Estimates for ideal, clean interfaces

According to ML-predicted r²SCAN+rVV10, Tl(10-11) [P6₃/mmc] on PtS₂(0001) [P-3m1] (remark: this method failed a lab check: work of separation) has a work of separation of 0.64 J/m².
At the ML-predicted r²SCAN+rVV10 level, CuS(0001) [P6₃/mmc] on Sr₃Ti₂O₇(001) [I4/mmm] (remark: this method failed a lab check: work of separation) shows a work of separation of 0.8 J/m².